ML-r²SCAN predicts that orthorhombic Au₄In₅Ta₇Zr₆ [Cmmm, No. 65] has an E_form of -0.29 eV/atom.
ML-r²SCAN predicts that monoclinic Os₉Ir₂Ga₃CrSr₉ [Cm, No. 8] has an estimated E_gap of 0.00 eV.
ML-HSE06 predicts that Sr on the Mg site in cubic Mg₄SrTe₅ [P2₁3, No. 198] (remark: further charges may be stable) has a transition level ε(+/0) measured from the VBM of 0.18 eV.
ML-r²SCAN gives monoclinic Hf₂MnCs₂S₆ [C2/m, No. 12] a mh of 8.9 m_e.
ML-r2SCAN and r2SCAN+rVV10 gives triclinic MgN₂H₆I₂ [P1̄, No. 2] an electronic dielectric constant of 3.11.
ML-r2SCAN+rVV10 predicts that double-layer MgPTe₃ (remark: this method failed a lab check) has an energy per unit area required to separate the layers of 0.247 J m-2.
ML-r²SCAN predicts that a single germanium impurity atom in Rh has an enthalpy of solution from the pure element of -0.80 eV.
ML-r2SCAN+rVV10 gives the interface between Al(001) and B-terminated MgB₂(101̄4) (remark: this method failed a lab check) a reversible work per unit area to separate the interface into two free surfaces of 1.97 J m-2.